Compound; Symmetry; System; Method; Valence band maximum below the vacuum level [eV]
monoclinic CoSb2S4F; C2/m, monoclinic; (20-1) surface, from the bulk band edges; ML-r²SCAN+rVV10; 5.4